Estimates from a network trained on simulations for possibly hypothetical materials:

crystal & theory & remark & estimated Tauc gap [eV] \\
\hline
amorphous Nb43Se57 & ML-r2SCAN with HSE06's shift & a learned potential made the glass; this method failed a lab check & 2.0 \\
melt-quenched amorphous 37.3Al2O3·59.2HfO2·3.5Nb2O5 & ML-r2SCAN with HSE06's shift & a learned potential made the glass; this method failed a lab check & 4.6 \\
melt-quenched amorphous B19Te81 & ML-r2SCAN with HSE06's shift & a learned potential made the glass; this method failed a lab check & 0.8 \\
amorphous La62Ti38 oxynitride with 55% N & ML-r2SCAN with HSE06's shift & a learned potential made the glass; this method failed a lab check & 3.0 \\
amorphous Y58K36Si6 oxide & ML-r2SCAN with HSE06's shift & a learned potential made the glass; this method failed a lab check & 4.7 \\
melt-quenched amorphous Nb20Si71Se9 & ML-r2SCAN with HSE06's shift & a learned potential made the glass; this method failed a lab check & 1.7 \\
melt-quenched amorphous Ge37As15Se48 & ML-r2SCAN with HSE06's shift & a learned potential made the glass; this method failed a lab check & 1.1 \\
amorphous Te35Bi28Ga24Al13 oxide & ML-r2SCAN with HSE06's shift & a learned potential made the glass; this method failed a lab check & 3.7 \\
melt-quenched amorphous Al0.59Si0.41O1.326N0.253 & ML-r2SCAN with HSE06's shift & a learned potential made the glass; this method failed a lab check & 5.6 \\
melt-quenched amorphous 52TiO2·48SiO2 & ML-r2SCAN with HSE06's shift & a learned potential made the glass; this method failed a lab check & 4.5 \\
amorphous Zr94Si6 oxide & ML-r2SCAN with HSE06's shift & a learned potential made the glass; this method failed a lab check & 5.1 \\
melt-quenched amorphous Si0.42Ge0.33Al0.25O1.34N0.356 & ML-r2SCAN with HSE06's shift & a learned potential made the glass; this method failed a lab check & 4.6 \\
melt-quenched amorphous Y0.84Nb0.16O1.087N0.382 & ML-r2SCAN with HSE06's shift & a learned potential made the glass; this method failed a lab check & 3.5 \\
melt-quenched amorphous Si17Sb15Te68 & ML-r2SCAN with HSE06's shift & a learned potential made the glass; this method failed a lab check & 0.9 \\
melt-quenched amorphous 65.5SiO2·13B2O3·21.5ZrO2 & ML-r2SCAN with HSE06's shift & a learned potential made the glass; this method failed a lab check & 6.0 \\
melt-quenched amorphous 29.9B2O3·42.9SiO2·27.3TiO2 & ML-r2SCAN with HSE06's shift & a learned potential made the glass; this method failed a lab check & 4.9 \\